Crystal; Symmetry; System; Functional; Remark; Result
Ca2HfH8; P-3m1; -; ML-r2SCAN meta-GGA; -; enthalpy of formation -0.54 eV/atom
amorphous HfO2/BaSn interface; -; -; ML-r2SCAN meta-GGA; "a learned potential made the glass; this method failed a lab check"; EWF 3.29 eV
CsCa2O2F7; P-42m; -; ML-r2SCAN meta-GGA; -; enthalpy of formation -2.62 eV/atom
TlTi6Te8; P-3; -; ML-optB86b-vdW; -; estimated band gap 0.00 eV
Ni-P-Cr glass (26 at.% P and 18 at.% Cr, balance Ni); -; -; ML-r2SCAN meta-GGA; a learned potential made the glass; ρ 7.24 g cm⁻³
Cu3Nb2O8; P-1; (-111) surface; ML-r2SCAN meta-GGA; -; surface energy γ 0.79 J/m2
Zr-N-Ta-Si glass (37 at.% N, 9 at.% Ta and 3 at.% Si, balance Zr); -; -; ML-r2SCAN meta-GGA; a learned potential made the glass; per-atom formation energy -1.16 eV/atom
In(101) on BaO-ended BaSnO3(001) (cubic perovskite structure); -; -; ML-r2SCAN+rVV10 with HSE06 band edges; -; Φ_Bn -0.46 eV
Rh4Ti3Te4; I-42m; -; ML-r2SCAN+rVV10; -; conduction-band effective mass 1.20 m_e
BL Pb5Se2I6; -; -; ML-r2SCAN+rVV10; this method failed a lab check; W_sep 0.219 J/m2
RaHfSe3; Pnma; V_Hf⁰ center, Hf-rich; ML-r2SCAN meta-GGA; -; defect formation energy 6.42 eV
LaCoIr; C2/m; -; ML-r2SCAN meta-GGA; -; enthalpy of formation -0.44 eV/atom
Li2S(111)/InP(111)B heterojunction, fit 2; -; -; ML-r2SCAN+rVV10 with HSE06 band edges; -; valence band offset of the film with respect to the substrate -1.40 eV
silicon aluminum boron oxide glass (Si0.66Al0.19B0.15O1.83); -; -; ML-r2SCAN+rVV10; a learned potential made the glass; per-atom formation energy -2.93 eV/atom
LiVTeS; P63mc; -; ML-r2SCAN meta-GGA; -; hole effective mass 2.23 m_e
Hf36AlSn18P17; P-3m1; -; ML-r2SCAN meta-GGA; -; estimated band gap 0.00 eV